Output of a DFT surrogate for materials that may not exist (not first-principles results).

[ML-r2SCAN+rVV10] rhombohedral La3Pt7Cu2 (#166): mass density = 14.3 g/cc
[ML-HSE06] monoclinic Si3H16As2N2O8 (#15): predicted min. direct gap = 6.43 eV